Machine-learning estimates for real and hypothetical materials.

| crystal | method | remark | result |
|---|---|---|---|
| Rb2PbCl6(110) (Fm-3m)/GaSb(110) (F-43m) heterojunction | ML-r2SCAN+rVV10 with HSE06 band edges | - | ΔE_v (Rb2PbCl6 relative to GaSb) -2.42 eV |
| amorphous SiO2/HfO2 with an oxide layer of 75% Ca and 25% Zr | ML-r²SCAN | a learned potential made the glass; this method failed a lab check; the HfO2 is largely crystalline | threshold voltage shift -0.691 V |